# A fitted model's guesses for known or invented materials

| formula | space group | theory | heat of formation [eV atom⁻¹] |
|---|---|---|---|
| PdTi5Te10 | Cm | ML-r2SCAN meta-GGA | -0.77 |
| MgIn4Sn5 | I-42m | ML-r2SCAN meta-GGA | 0.07 |